Machine-learning estimates, not calculations

{"formula": "wurtzite gallium(III) nitride", "case": "complex of an interstitial Li atom and interstitial Ga (Li_i–Ga_i)", "xc": "estimated HSE", "remark": "shallow levels aren't counted", "ε(4+/2+) − E_v [eV]": 1.54}
{"formula": "monoclinic HfO2", "sg": "P21/c", "case": "vacancy of Hf next to interstitial Ni", "xc": "estimated HSE", "pairing energy (positive = bound) for (V_Hf-Ni_i) (q = -1) from V_Hf (q = -3) + Ni_i (q = +2) [eV]": 4.67}